hexagonal Hf3ZnNi2 (P6_3/mmc); ML-r²SCAN (remark: without LO-TO splitting); ω_max(Γ): 231 cm-1
MgCa3O4 (Cm); ML-B3LYP (remark: without LO-TO splitting); ω_max(Γ): 572 cm-1
Ta2CdHg3S7 (Pmn21); ML-r²SCAN+rVV10 (remark: without LO-TO splitting); ω_max(Γ): 435 cm-1
triclinic Ca4TiSn3Ge4O20 (P-1); ML-PBE0 (remark: without LO-TO splitting); ω_max(Γ): 857 cm-1
HfV(BO3)2 (R-3); ML-HSE06 (remark: without LO-TO splitting); ω_max(Γ): 1282 cm-1
tetragonal Ag2AlScO4 (I-4); ML-r²SCAN (remark: without LO-TO splitting); ω_max(Γ): 767 cm-1
Mn4Os2O9 (P-3c1); ML-r²SCAN+U (remark: without LO-TO splitting); ω_max(Γ): 704 cm-1
monoclinic C5H4MgN2O5 (C2/c); ML-r²SCAN+rVV10 (remark: without LO-TO splitting); ω_max(Γ): 3497 cm-1
orthorhombic Ba3SrSiAs4 (Pmn2_1); ML-r²SCAN+rVV10 (remark: without LO-TO splitting); ω_max(Γ): 354 cm-1
hexagonal FeGe2 (iron digermanide) (P6_222); ML-r²SCAN (remark: without LO-TO splitting); ω_max(Γ): 281 cm-1
monoclinic ordered Mg0.6Zn0.4Se (C2); ML-r²SCAN (remark: without LO-TO splitting); ω_max(Γ): 304 cm-1
monoclinic BaMgP4O12 (C2/c); ML-r²SCAN (remark: without LO-TO splitting); ω_max(Γ): 1317 cm-1
hexagonal Ca3Mn2SnO9 (P6_3/mmc); ML-r²SCAN+U (remark: without LO-TO splitting); ω_max(Γ): 810 cm-1
Sc3CrGaAs2N4 (P-3m1); ML-r²SCAN (remark: without LO-TO splitting); ω_max(Γ): 656 cm-1
monoclinic MgTiO3 (magnesium titanate) (P2_1/m); ML-r²SCAN+rVV10 (remark: without LO-TO splitting); ω_max(Γ): 836 cm-1
trigonal Mn3Mo6O11 (P-3m1); ML-r²SCAN+U (remark: without LO-TO splitting); ω_max(Γ): 648 cm-1